Estimates, from a fitted model

ML-estimated elastic constant C11 [GPa]
Cu3Sc2Si 192
Y2Ba2S5 99
MnSbPt2 154
Ca0.2Ba0.8RuO3 226
Pt0.4Re0.6 574
Ti1.1Ni0.9 225
Cu0.98Au0.02 171
YAg0.7Cu0.3 (Pm-3m) 107
HfW0.837V0.093 264
SrMnS3 80
Ho2Zr2S7 133
Sc2.88Cr0.1O4 284
CoRbBr3 29.7
TlPtF3 78
Zr0.5Mo0.5 222
SnK2I6 14.9
BaAu0.7Ge3.3 104
cubic Mn3Al2Ge3O12 (Ia-3d) 286
SiCu2O4 266
NRb3 17.8
Re4HfScP4 379
Ti2Lu5P9O34 173
Tm2Al4Ge2Rh 173
Y3C4 221
Ag9P5PdO18 89
NBiGe 95
Ca2.99Zn0.01Fe1.96Ga0.04Si3O12 285
Bi7C12Ce21Rh8 133
rubidium hexabromoplatinate(IV) 20.5
Y3Ga 86
Ag3Tb3Cs6H2Cl20 39.1
CsSi7 148